# Approximate values from a learned model for known or invented materials

Ba6Pt2In (C2/m), neutral V_Pt, Pt-rich conditions / ML-r2SCAN / energy of formation 1.72 eV
Al2B3As15O5 (I-4c2), neutral V_O, O-rich conditions / ML-r2SCAN / energy of formation 6.16 eV
BaNiP2O7 (P21/c), neutral V_P, P-rich conditions / ML-r2SCAN+U / energy of formation 11.90 eV
UTi4Al8 (I4/mmm), neutral Al vacancy, Al-rich / ML-r2SCAN / energy of formation 2.34 eV
NbOs2 (P63/mmc), neutral V_Os, Os-rich conditions / ML-r2SCAN / energy of formation 2.37 eV
SnTiO4 (P21/c), neutral V_O, O-rich conditions / ML-r2SCAN / energy of formation 4.09 eV
CuGeAlTe3 (Cm), neutral V_Te, Te-rich conditions / ML-HSE06 / energy of formation 2.43 eV
Zn5Po4Hg (Imm2), neutral V_Hg, Hg-rich conditions / ML-r2SCAN+rVV10 / energy of formation 0.48 eV